Q: What does ML-r2SCAN give for the (100) surface plane of GaAlO3 [#15] (from the bulk band edges)?
A: The VBM depth below vacuum is 7.46 eV.

Task: estimate the ML-r2SCAN result for Mn13Y10C18 [#147].
Answer: E_form -0.33 eV per atom

Q: What does ML-HSE06 give for BeNH [#129]?
A: The predicted band gap E_g is 4.78 eV.

Q: What does ML-r2SCAN give for a solid solution of thallium in nickel at a temperature of 650 K?
A: The grain-boundary segregation free energy ΔG_seg is -0.97 eV.